Estimated by a model fitted to DFT

## Cr2AlC(0001) deposited on SrH2(100)
ML-estimated r2SCAN+rVV10 results
remark: this method failed a lab check: work of separation
work of separation (WoS): 2 J/m²

## Ag(111) deposited on ScAlO3(100)
ML-estimated r2SCAN+rVV10 results
remark: this method failed a lab check: work of separation
work of separation (WoS): 0.9 J/m²

## CaTe(100) deposited on GaAs(100)
ML-estimated r2SCAN+rVV10 results
work of separation (WoS): 0.4 J/m²

## MnIr(112) deposited on Y2C(0001)
ML-estimated r2SCAN+rVV10 results
work of separation (WoS): 3.2 J/m²

## Pm-3m LaSn3(110) on Fm-3m Ir(111)
ML-estimated r2SCAN+rVV10 results
work of separation (WoS): 3 J/m²

## P6322 BaAl2O4(0001) on F-43m GaSb(111)A
ML-estimated r2SCAN+rVV10 results
work of separation (WoS): 0.9 J/m²

## Pd3Sn(111) deposited on Ir(100)
ML-estimated r2SCAN+rVV10 results
work of separation (WoS): 4.1 J/m²

## TiO2(101) (anatase type)/CuZn(110) interface
ML-estimated r2SCAN+rVV10 results
remark: this method failed a lab check: a work of adhesion's change between two substrates
interfacial cleavage energy: 0.8 J/m²

## Bi2GeO5(100) deposited on Cu2ZnSnS4(001)
ML-estimated r2SCAN+rVV10 results
work of separation (WoS): 0.9 J/m²

## trigonal GeO2(10-10) deposited on Zn2PN3(100)
ML-estimated r2SCAN+rVV10 results
work of separation (WoS): 2.4 J/m²

## fcc Co(111) deposited on Cu6Sn5(110)
ML-estimated r2SCAN+rVV10 results
work of separation (WoS): 2.7 J/m²

## Pm-3m PbTiO3(110) on Pa-3 PtP2(100)
ML-estimated r2SCAN+rVV10 results
work of separation (WoS): 1.3 J/m²

## Cu(100) deposited on InVO4(011)
ML-estimated r2SCAN+rVV10 results
remark: this method failed a lab check: work of separation
work of separation (WoS): 1.3 J/m²

## TbZn(100) deposited on Ti2InN(0001)
ML-estimated r2SCAN+rVV10 results
work of separation (WoS): 3.5 J/m²

## Pm-3m Ca3SnO(110) on Pm-3m SrTiO3(110)
ML-estimated r2SCAN+rVV10 results
work of separation (WoS): 1 J/m²

## Ta-terminated TaN(10−11) (tungsten carbide type)/NiAl(110) interface
ML-estimated r2SCAN+rVV10 results
remark: this method has passed no lab check, and failed one on pairs that react
interfacial cleavage energy: 3.7 J/m²

## Nb-terminated aluminium diboride-type NbB2(0001)/Co(0001) interface
ML-estimated r2SCAN+rVV10 results
remark: this method has passed no lab check, and failed one on pairs that react
interfacial cleavage energy: 5.3 J/m²

## Pmc21 AlGaN2(100) [wurtzite (11-20)] on R-3m CuCrO2(01-12)
ML-estimated r2SCAN+rVV10 results
work of separation (WoS): 1.7 J/m²

## Pm-3m Sc3InN(100) on F-43m AgI(100)
ML-estimated r2SCAN+rVV10 results
remark: this method failed a lab check: work of separation
work of separation (WoS): 1.8 J/m²

## ZrTe2(0001) deposited on hexagonal Si3N4(0001)
ML-estimated r2SCAN+rVV10 results
remark: this method failed a lab check: work of separation
work of separation (WoS): 0.5 J/m²

## YB6(110) deposited on RbF(100)
ML-estimated r2SCAN+rVV10 results
remark: this method failed a lab check: work of separation
work of separation (WoS): 1 J/m²

## P-6m2 MoP(10-10) on C2/m Ta2Te3(20-1)
ML-estimated r2SCAN+rVV10 results
work of separation (WoS): 0.5 J/m²

## tugarinovite-type MoO2(−101)/Nb(110) interface
ML-estimated r2SCAN+rVV10 results
remark: this method has passed no lab check, and failed one on pairs that react
interfacial cleavage energy: 3.3 J/m²

## RuO2(101) deposited on Hf2Ge(112)
ML-estimated r2SCAN+rVV10 results
work of separation (WoS): 5.1 J/m²

## YP(100) deposited on TaSi2(0001)
ML-estimated r2SCAN+rVV10 results
work of separation (WoS): 2.3 J/m²

## WC(10-11) deposited on Ba2ZnSb2(010)
ML-estimated r2SCAN+rVV10 results
remark: this method failed a lab check: work of separation
work of separation (WoS): 1.4 J/m²

## Hf2Te(001) deposited on YNiSb(110)
ML-estimated r2SCAN+rVV10 results
remark: this method failed a lab check: work of separation
work of separation (WoS): 1.3 J/m²

## Cu2CdGeTe4(001) deposited on cubic GaN(100)
ML-estimated r2SCAN+rVV10 results
work of separation (WoS): 1.7 J/m²

## Fe3Al2Si3(001) deposited on CdO(100)
ML-estimated r2SCAN+rVV10 results
work of separation (WoS): 2.1 J/m²

## Ga3PO7(11-20) deposited on CaO(100)
ML-estimated r2SCAN+rVV10 results
work of separation (WoS): 1.6 J/m²

## PdCu3(110) deposited on ThS2(100)
ML-estimated r2SCAN+rVV10 results
remark: this method failed a lab check: work of separation
work of separation (WoS): 1.6 J/m²

## SrMg(100) deposited on RhSi(100)
ML-estimated r2SCAN+rVV10 results
work of separation (WoS): 2.3 J/m²